These calculated values have been blurred a little, so none is exact

| Crystal | Space group | System | Theory | Remark | Result |
|---|---|---|---|---|---|
| 4H-SiC | - | Al on Si's site next to interstitial O | approximate HSE06 | - | -1/-3 level relative to the VBM 3.52 eV |
| α-Al2O3 | - | Ga_Al–V_Al pair carrying total charge -3 | approximate r2SCAN | - | activation energy for migration (in all three dimensions) 2.57 eV |
| α-quartz SiO2 | - | nearest-neighbor pair of Hf replacing a Si atom and a C_O substitution | approximate HSE06 | C_O–Hf_Si(+3) has rearranged away from the named sites; C_O–Hf_Si(+3) may not be converged; the host may rearrange around C_O–Hf_Si(+3) | fixed-charge binding energy for C_O(+2) + Hf_Si(0) + h⁺ → C_O–Hf_Si(+3) 2.11 eV |
| bixbyite Sc2O3 | - | Al on Sc's site next to F on O's site | approximate HSE06 | - | pair binding energy for a Fermi level at the host's own trapped hole's level 0.49 eV |
| HfZrO4 | Pc | complex of Y on the Hf sublattice and a vacancy on the O sublattice at nearest-neighbour separation, an ordered alloy | approximate HSE06 | - | energy released by the reaction Y_Hf(-1) + v_O(0) → Y_Hf–v_O(-1) -0.25 eV |
| wurtzite AlN | - | Zr on Al's site next to a vacancy of N | approximate HSE06 | - | pair binding energy (Zr_Al(0) + v_N(0) → Zr_Al–v_N(0)) 2.47 eV |
| rutile TiO2 | P42/mnm | Ga on Ti's site next to Ga on Ti's site | approximate HSE06 | sensitive to the host's soft mode; Ga_Ti–Ga_Ti can rearrange into a lower defect | binding energy of the pair in charge state 0 0.77 eV |
| bixbyite In2O3 | - | 1NN complex of N at a site normally held by O with Hf on the In sublattice | approximate HSE06 | Hf_In–N_O(+3) has rearranged away from the named sites | thermodynamic +3/+2 level above the valence band 0.95 eV |